Li4CdSO6 [C2]
functional: ML-r2SCAN shifted to the HSE06 gap
Abbe number: 55.5

ScAl5Pd2 [Immm]
functional: ML-r²SCAN
Debye characteristic temperature: 389 K

LaPt3 [Pmmn]
functional: ML-r²SCAN
imaginary dielectric function ε_2 (interband only) at 0.5 eV: 53

I-42d AgInTe2(110) covered by I4_1/amd MoB(001)
functional: ML-r2SCAN+rVV10 with HSE06 band edges
remark: this method failed a lab check
p-type Schottky barrier height: 0.84 eV

Ti2Mn2Ir [I4/mmm]
functional: ML-r²SCAN
imaginary dielectric function ε_2 (interband only) at 3 eV: 19.8

SrCa3Si2 [Pmc21]
functional: ML-r²SCAN
V/N: 28.7 Å³/atom

Zr3FeIr2 [Cmmm]
functional: ML-r²SCAN
lowest principal unscreened plasma frequency: 4.28 eV

SrTe2O5 [Pbcn], temperature: 300 K
functional: ML-r²SCAN
anharmonic phonon linewidth as a percentage of phonon frequency (weighted by heat capacity): 4.67

Y4Pt3Au [Pmm2]
functional: ML-r²SCAN
single-crystal elastic constant C66: 45.1 GPa

ZrCuMg2 [R-3m]
functional: ML-r²SCAN
reflectivity (650 nm): 54.5 %

Ca4Al2GaSbP2 [P2_1/m]
functional: ML-r2SCAN+rVV10
ρλ product along the best axis: 107 ×10⁻¹⁶ Ω m²

SrGe3S4 [Pm]
functional: ML-r2SCAN shifted to the HSE06 gap
direct-transition absorption onset at α = 1 × 10⁴ cm⁻¹: 1.39 eV